## magnesium titanate (10$\bar{1}$4) grown on magnesium tungstate (110)
ML-r²SCAN+rVV10 with HSE06 band edges results
valence band offset E$_{v}$(MgTiO$_{3}$) − E$_{v}$(MgWO$_{4}$): -0.02 eV

## yttrium fluoride (010) grown on strontium metaantimonate (10$\bar{1}$1)
ML-r²SCAN+rVV10 with HSE06 band edges results
valence band offset E$_{v}$(YF$_{3}$) − E$_{v}$(SrSb$_{2}$O$_{6}$): -2.10 eV

## AlInN$_{2}$(010) [wurtzite (10-10)] grown on indium phosphide (100), coincidence cell 2
ML-r²SCAN+rVV10 with HSE06 band edges results
valence band offset E$_{v}$(AlInN$_{2}$) − E$_{v}$(InP): -0.95 eV

## Na$_{4}$OI$_{2}$(001) grown on trigonal silica(10$\bar{1}$0)
ML-r²SCAN+rVV10 with HSE06 band edges results
valence band offset E$_{v}$(Na$_{4}$OI$_{2}$) − E$_{v}$(SiO$_{2}$): 4.04 eV

## Pm-3m KNiF3(100) on F-43m GaAs(110)
ML-r²SCAN+rVV10 with HSE06 band edges results
valence band offset E$_{v}$(KNiF$_{3}$) − E$_{v}$(GaAs): -2.63 eV

## platinum(II) sulfide (100) grown on BaPdS$_{2}$(110)
ML-r²SCAN+rVV10 with HSE06 band edges results
valence band offset E$_{v}$(PtS) − E$_{v}$(BaPdS$_{2}$): 0.42 eV

## hafnium disulfide (0001) grown on indium phosphide (111)B
ML-r²SCAN+rVV10 with HSE06 band edges results
valence band offset E$_{v}$(HfS$_{2}$) − E$_{v}$(InP): -1.38 eV

## copper indium oxide (01$\bar{1}$2) grown on lutetium oxide (110)
ML-r²SCAN+rVV10 with HSE06 band edges results
valence band offset E$_{v}$(CuInO$_{2}$) − E$_{v}$(Lu$_{2}$O$_{3}$): 1.59 eV

## lithium bromide (100) grown on MgAs$_{4}$(103), coincidence cell 3
ML-r²SCAN+rVV10 with HSE06 band edges results
valence band offset E$_{v}$(LiBr) − E$_{v}$(MgAs$_{4}$): -2.57 eV

## TaVO$_{5}$(100) grown on tungsten diselenide (0001)
ML-r²SCAN+rVV10 with HSE06 band edges results
valence band offset E$_{v}$(TaVO$_{5}$) − E$_{v}$(WSe$_{2}$): -3.38 eV

## strontium orthovanadate (0001) grown on HgCdO$_{2}$(100)
ML-r²SCAN+rVV10 with HSE06 band edges results
valence band offset E$_{v}$(Sr$_{3}$V$_{2}$O$_{8}$) − E$_{v}$(HgCdO$_{2}$): -0.28 eV

## HoAuSn(110) grown on hexagonal cadmium selenide (10$\bar{1}$0)
ML-r²SCAN+rVV10 with HSE06 band edges results
remark: 4f levels left out
valence band offset E$_{v}$(HoAuSn) − E$_{v}$(CdSe): 1.66 eV

## samarium oxysulfide (01$\bar{1}$1) grown on barium stannate (100), coincidence cell 2
ML-r²SCAN+rVV10 with HSE06 band edges results
remark: 4f levels left out
valence band offset E$_{v}$(Sm$_{2}$O$_{2}$S) − E$_{v}$(BaSnO$_{3}$): 1.29 eV

## SrCuAs(0001) grown on sodium bismuthate (0001)
ML-r²SCAN+rVV10 with HSE06 band edges results
valence band offset E$_{v}$(SrCuAs) − E$_{v}$(NaBiO$_{3}$): 3.47 eV

## neodymium scandate (001) grown on lead selenide (100)
ML-r²SCAN+rVV10 with HSE06 band edges results
remark: 4f levels left out
valence band offset E$_{v}$(NdScO$_{3}$) − E$_{v}$(PbSe): -2.51 eV

## barium zirconate (110) grown on lead selenide (110)
ML-r²SCAN+rVV10 with HSE06 band edges results
valence band offset E$_{v}$(BaZrO$_{3}$) − E$_{v}$(PbSe): -2.66 eV

## barium telluride (100) grown on cubic lanthanum aluminate (110)
ML-r²SCAN+rVV10 with HSE06 band edges results
valence band offset E$_{v}$(BaTe) − E$_{v}$(LaAlO$_{3}$): 2.54 eV

## Si$_{3}$Ge(112) [diamond structure (110)] grown on KPrO$_{2}$(10$\bar{1}$4)
ML-r²SCAN+rVV10 with HSE06 band edges results
remark: 4f levels left out
valence band offset E$_{v}$(Si$_{3}$Ge) − E$_{v}$(KPrO$_{2}$): 2.40 eV

## lithium iodide (100) grown on ScNiSb(110)
ML-r²SCAN+rVV10 with HSE06 band edges results
valence band offset E$_{v}$(LiI) − E$_{v}$(ScNiSb): -3.31 eV

## Ba$_{3}$In$_{2}$O$_{6}$(001) grown on thallium(I) oxide (0001)
ML-r²SCAN+rVV10 with HSE06 band edges results
valence band offset E$_{v}$(Ba$_{3}$In$_{2}$O$_{6}$) − E$_{v}$(Tl$_{2}$O): -0.49 eV

## P63/mmc LaSeF(10-10) on P63cm YInO3(10-10)
ML-r²SCAN+rVV10 with HSE06 band edges results
valence band offset E$_{v}$(LaSeF) − E$_{v}$(YInO$_{3}$): 1.54 eV

## ε-GaSe(0001) grown on lithium phosphide (10$\bar{1}$1)
ML-r²SCAN+rVV10 with HSE06 band edges results
valence band offset E$_{v}$(GaSe) − E$_{v}$(Li$_{3}$P): -1.18 eV

## gadolinium scandate (100) grown on cesium hexachlorostannate (100)
ML-r²SCAN+rVV10 with HSE06 band edges results
remark: 4f levels left out
valence band offset E$_{v}$(GdScO$_{3}$) − E$_{v}$(Cs$_{2}$SnCl$_{6}$): 1.17 eV

## Fm-3m CaF2(110) on Pnma CaSnO3(001)
ML-r²SCAN+rVV10 with HSE06 band edges results
valence band offset E$_{v}$(CaF$_{2}$) − E$_{v}$(CaSnO$_{3}$): -2.57 eV